Estimated by a model fitted to DFT

{"formula": "cubic ScAl₃(100) deposited on tetragonal FePt(100)", "xc": "ML-predicted r2SCAN+rVV10", "work of separation [J/m²]": 4.11}
{"formula": "cubic K₂Se(111) deposited on tetragonal Ag₄SiO₄(110)", "xc": "ML-predicted r2SCAN+rVV10", "work of separation [J/m²]": 1.04}
{"formula": "rhombohedral CuGaO₂(112̄0) deposited on benitoite-type BaTiSi₃O₉(0001)", "xc": "ML-predicted r2SCAN+rVV10", "work of separation [J/m²]": 1.3}
{"formula": "tetragonal CuInS₂(110) deposited on tetragonal AlInP₂(112) [zincblende (110)]", "xc": "ML-predicted r2SCAN+rVV10", "work of separation [J/m²]": 1.62}
{"formula": "hexagonal LaCu₂(101̄0) deposited on cubic NaF(100)", "xc": "ML-predicted r2SCAN+rVV10", "remark": "this method failed a lab check: work of separation", "work of separation [J/m²]": 0.45}
{"formula": "hexagonal AlB₂(0001) deposited on cuprite Cu₂O(111)", "xc": "ML-predicted r2SCAN+rVV10", "remark": "this method failed a lab check: work of separation", "work of separation [J/m²]": 2.68}
{"formula": "cubic Cu₃Au(100) deposited on tetragonal Cu₂HgGeS₄(001)", "xc": "ML-predicted r2SCAN+rVV10", "remark": "this method failed a lab check: work of separation", "work of separation [J/m²]": 1.47}
{"formula": "P63/mmc NiAs(10-10) on P-3m1 Ge2As2Te5(0001)", "xc": "ML-predicted r2SCAN+rVV10", "remark": "this method failed a lab check: work of separation", "work of separation [J/m²]": 0.42}
{"formula": "P6/mmm BaAg5(0001) on P6/mmm FeSn(10-10)", "xc": "ML-predicted r2SCAN+rVV10", "work of separation [J/m²]": 1.79}
{"formula": "P21/m NbSe3(001) on Fm-3m Pd(100)", "xc": "ML-predicted r2SCAN+rVV10", "work of separation [J/m²]": 1.95}
{"formula": "R3m NiS(11-20) on Pmn21 Cu2MgSiS4(010)", "xc": "ML-predicted r2SCAN+rVV10", "remark": "this method failed a lab check: work of separation", "work of separation [J/m²]": 0.39}
{"formula": "P-4m2 InGaSb2(100) [zincblende (110)] on R-3m SrCN2(01-12)", "xc": "ML-predicted r2SCAN+rVV10", "work of separation [J/m²]": 0.38}
{"formula": "Im-3m Ta(100) on Fm-3m GdSb(100)", "xc": "ML-predicted r2SCAN+rVV10", "work of separation [J/m²]": 2.71}
{"formula": "hexagonal HfB₂(0001) deposited on cubic ZrO₂(111)", "xc": "ML-predicted r2SCAN+rVV10", "remark": "this method failed a lab check: work of separation", "work of separation [J/m²]": 2.37}
{"formula": "P-6m2 WN(10-10) on Pnma BaBr2(100)", "xc": "ML-predicted r2SCAN+rVV10", "remark": "this method failed a lab check: work of separation", "work of separation [J/m²]": 0.26}
{"formula": "P63/m Nb3Se4(10-10) on R-3m PtCoO2(01-12)", "xc": "ML-predicted r2SCAN+rVV10", "work of separation [J/m²]": 1.54}